Estimates, from a fitted model

Columns: ML-estimated volume per atom [Å³]; ML-estimated Debye temperature [K]
Ba3In2P4 is 29.7, 240
B2CsHO2Te is 20.5, 180
AuCl3F6 is 18.24, 150
Al7Ni3Tm is 15.18, 490
LiO5S2Ti2Yb2 is 13.71, 400
K2Si4RuO4 is 17.46, 420
La2CuTlS4 is 24.6, 240
HgHIO4 is 14.24, 180
Cl2HNO4Te2 is 17.28, 200
Br9Ce5O2 is 28.2, 180
chromium molybdate (Cr2Mo3O12) (R-3) is 15.53, 370
Ag0.5063Li0.1688Ga0.645Ge0.345S2 is 21.8, 270
Bi2Cs3O12P3 is 17.81, 250
LuScSi is 21.6, 340
MgO4Rb2Si is 16.04, 370
BaMnSi is 26.1, 230